Q: What does ML-DD-RSH-CAM give for N vacancy in Ti3N4 in P63/m (remark: further charges may be stable)?
A: The acceptor ionization energy (0/-1) is 2.34 eV.

Task: estimate the ML-r²SCAN+rVV10 result for LuMg(110) on a SiC(110) (F-43m) substrate (remark: this method failed a lab check).
Answer: interfacial work of separation 3.45 J/m2

Q: What does ML-r²SCAN give for Er and Si on each other's sites in Tm3ErSi3 in C2/m (charge: 0)?
A: The energy required to interchange two atoms on nearby lattice sites is 3.65 eV.

Task: estimate the ML-r²SCAN result for a (101)-oriented surface of La5Os2Ti3 in No. 63.
Answer: surface energy σ 0.86 J/m2